Estimated by a model fitted to DFT

formula & space group & case & functional & result \\
\hline
CdTe & F-43m & Ti_Cd–V_Cd pair carrying total charge 0, zinc-blende & ML-estimated HSE06 & migration barrier 1.43 eV \\
SiC & - & Ru_C + V_C complex in the -2 charge state, 4H & ML-estimated HSE06 & migration enthalpy 4.17 eV \\
AlAs & - & C on interstitial sites, q = +2, zinc-blende & ML-predicted HSE06 & hopping barrier for long-range diffusion 1.01 eV \\
C & Fd-3m & niobium migration by the interstitial mechanism, diamond-cubic, charge 0 & ML-r2SCAN & long-range migration barrier 2.95 eV \\
SnO & P4/nmm & Co_i(+2), tetragonal & ML-predicted r2SCAN & energy barrier for diffusion (excluding formation) 0.63 eV \\
CaF2 & Fm-3m & Pd interstitial in the 0 charge state, fluorite-type & estimated r2SCAN & migration barrier 0.82 eV \\
Cu2O & Pn-3m & Pd migration by the interstitial mechanism, cuprite, charge 0 & ML-r2SCAN & hopping barrier for long-range diffusion 0.69 eV \\
Ge & Fd-3m & magnesium hopping via vacancies, diamond-cubic, on Ge's site, paired with a vacancy of Ge, charge -4 & ML-estimated r2SCAN & migration barrier 1.46 eV \\
BAs & F-43m & Ge(i)(+4), zinc-blende & ML-estimated r2SCAN & rate-limiting migration barrier 2.74 eV \\
WC-type TaN & - & vacancy-mediated Y_Ta (V_Ta partner) & surrogate r2SCAN & migration barrier 3.98 eV \\
Si & Fd-3m & -1 state of interstitially diffusing Ti, diamond-cubic & ML-estimated HSE06 & migration enthalpy 1.79 eV \\
HfZrO4 & - & Re interstitial in charge state +2, ordered ferroelectric & ML-predicted HSE06 & long-range migration barrier 2.4 eV \\
GaSb & F-43m & Re_Ga–V_Ga pair carrying total charge -1, zinc-blende & estimated HSE06 & activation energy for migration 1.94 eV \\
Y2O3 & Ia-3 & interstitial Pt diffusion, bixbyite, charge +1 & ML-predicted r2SCAN & migration barrier 1.11 eV \\
ZrO2 & - & mobile interstitial Ru in charge state +2, tetragonal & ML-r2SCAN & migration energy 2.89 eV \\
ZnO & - & Ni on the Zn site paired with a Zn vacancy, q = 0, wurtzite & ML-predicted r2SCAN & migration barrier 1.31 eV \\
HfO2 & P21/c & N migration by the interstitial mechanism, monoclinic, charge +3 & ML-predicted HSE06 & energy barrier for diffusion (excluding formation) 1.97 eV \\
bixbyite Sc2O3 & - & As_O–V_O complex with charge -1 & surrogate r2SCAN & long-range migration barrier 3.24 eV \\
Al2O3 & R-3c & interstitial He diffusion, corundum, charge +2 & estimated r2SCAN & kinetic barrier to long-range diffusion 2.93 eV \\
TaC & - & K substituting C and migrating via a C vacancy, rock-salt & estimated r2SCAN & migration energy 5.18 eV \\
Si3N4 & P63/m & S migration by the vacancy mechanism, β-phase, on N's site, paired with a vacancy of N, charge 0 & surrogate r2SCAN & migration enthalpy 5.26 eV \\
InGaZnO4 & P2/m & vanadium migration by the interstitial mechanism, ordered crystalline, charge +5 & ML-r²SCAN & migration barrier 1.6 eV \\
MgO & Fm-3m & Ge substituting Mg and migrating via a Mg vacancy carrying total charge -2, rock-salt & ML-estimated HSE06 & migration barrier 2.29 eV \\
ZnS & F-43m & mobile interstitial Hf [+4], zinc-blende & ML-r2SCAN & migration barrier 1.63 eV \\
zinc-blende GaP & - & +1 state of Hf interstitial & ML-predicted r2SCAN & rate-limiting migration barrier 1.91 eV \\
β-Ga2O3 & - & substitutional P on the O sublattice diffusing with a O vacancy with charge +1 & ML-estimated HSE06 & migration barrier 2.52 eV \\
InP & - & interstitial He atoms, q = +2, zinc-blende & surrogate HSE06 & migration barrier 1.13 eV \\
YF3 & - & mobile interstitial Sb with charge -1, orthorhombic & ML-HSE06 & diffusion barrier 0.6 eV \\